Surrogate-model predictions

With surrogate r²SCAN+rVV10, we obtain for Cmce Ga(100) on I4/mcm CuAl2(101) a work of separation (WoS) of 1.8 J/m2.
Calculations on the Ruddlesden-Popper Ca₃Ti₂O₇ (100)/cubic rubidium iodide (100) interface with surrogate r²SCAN+rVV10 yield a work of separation (WoS) of 0.4 J/m2.
With surrogate r²SCAN+rVV10, we obtain for Pm-3m RuAl(110) on R-3m PdCoO2(0001) a work of separation (WoS) of 5.3 J/m2.
With surrogate r²SCAN+rVV10, we obtain for the hexagonal palladium silicide (0001)/tetragonal cobalt distannide (100) interface a work of separation (WoS) of 2.3 J/m2.
Calculations on the monoclinic niobium triselenide (001)/tetragonal potassium tetrachloroplatinate (001) interface with surrogate r²SCAN+rVV10 (remark: this method failed a lab check: work of separation) yield a work of separation (WoS) of 0.2 J/m2.
With surrogate r²SCAN+rVV10, we obtain for the cubic titanium carbide (100)/monoclinic copper germanium selenide (010) interface (remark: this method failed a lab check: work of separation) a work of separation (WoS) of 1 J/m2.
With surrogate r²SCAN+rVV10, we obtain for the orthorhombic diniobium carbide (100)/orthorhombic strontium carbonate (001) interface (remark: this method failed a lab check: work of separation) a work of separation (WoS) of 1.9 J/m2.
With surrogate r²SCAN+rVV10, we obtain for the fcc aluminum (111)/tetragonal Ca₄As₂O (001) interface (remark: this method failed a lab check: work of separation) a work of separation (WoS) of 1 J/m2.
With surrogate r²SCAN+rVV10, we obtain for the orthorhombic Fe₃Al₂Si₄ (010)/tetragonal tin (110) interface a work of separation (WoS) of 2.1 J/m2.
Calculations on lithium (110)/calcium molybdate (112) with surrogate r²SCAN+rVV10 (remark: this method failed a lab check: a work of adhesion's change between two substrates) yield an interfacial cleavage energy of 1.3 J/m2.
Calculations on the B2 TiTc (111)/orthorhombic scandium digermanide (010) interface with surrogate r²SCAN+rVV10 yield a work of separation (WoS) of 4.3 J/m2.
With surrogate r²SCAN+rVV10, we obtain for Sn(100) on TaN-ended Ta2N(10−11) (ε-Fe2N structure) (remark: this method has passed no lab check, and failed one on pairs that react) an interfacial cleavage energy of 1.9 J/m2.